Neural-network predictions for real and hypothetical materials (not simulated directly):

With ML-r2SCAN meta-GGA, we obtain for La3Ni2P2N3 [I4/mmm, #139] a hydrostatic bulk modulus of 152 GPa.
Calculations on Ca2InSn3 [Cmm2, #35] with ML-r2SCAN meta-GGA yield a hydrostatic bulk modulus of 43 GPa.
With ML-r2SCAN meta-GGA, we obtain for CdCoAl4 [R3m, #160] a hydrostatic bulk modulus of 94 GPa.
Calculations on NaScBr4 [Pbcn] with ML-r2SCAN+rVV10 yield a hydrostatic bulk modulus of 20 GPa.
Calculations on ZrAlZn20Ni3 [Pmm2, #25] with ML-r2SCAN meta-GGA yield a hydrostatic bulk modulus of 113 GPa.
With ML-r2SCAN meta-GGA, we obtain for Zn3GaCrSe6 [R3, #146] a hydrostatic bulk modulus of 56 GPa.
Calculations on BiCrTe2 [R-3m, #166] with ML-r2SCAN meta-GGA yield a hydrostatic bulk modulus of 49 GPa.
Calculations on PdTa2Pt9 [P4/mmm, #123] with ML-r2SCAN meta-GGA yield a hydrostatic bulk modulus of 265 GPa.
Calculations on FrRbCdCl4 [P2_1/m, #11] with ML-r2SCAN+rVV10 yield a hydrostatic bulk modulus of 16 GPa.
With ML-r2SCAN meta-GGA, we obtain for Cu2Cr3IrSe8 [P4/mmm, #123] a hydrostatic bulk modulus of 85 GPa.
Calculations on Ag2In2Se3S [C2, #5] with ML-r2SCAN+rVV10 yield a hydrostatic bulk modulus of 53 GPa.
Calculations on ScZr2Zn2 [Cmcm, #63] with ML-r2SCAN meta-GGA yield a hydrostatic bulk modulus of 92 GPa.
Calculations on YPt6Al [P4/mmm] with ML-r2SCAN meta-GGA yield a hydrostatic bulk modulus of 213 GPa.
Calculations on La3Ir2Ga9 [P4_2/mmc, #131] with ML-r2SCAN meta-GGA yield a hydrostatic bulk modulus of 92 GPa.
With ML-r2SCAN+rVV10, we obtain for BaSrSb4 [Pm, #6] a hydrostatic bulk modulus of 34 GPa.
With ML-r2SCAN meta-GGA, we obtain for Ga4ZnAl [I422, #97] a hydrostatic bulk modulus of 68 GPa.